Neural-network predictions (not first-principles results):

Formula; Space group; Method; Result
BaCrP2O8; P-1; ML-r²SCAN+U shifted to the HSE06 gap; long-wavelength refractive index 1.95
Zn5AuY2; Cmcm; ML-DFT-r2SCAN; R(633 nm) 70.6 %
SnSc2MgN4; P-421c; ML-DFT-r2SCAN; volume per atom 12.4 Å³/atom
PbSeRuNCl; Pnma; ML-DFT-r2SCAN; m_h* along c 1.69 m_e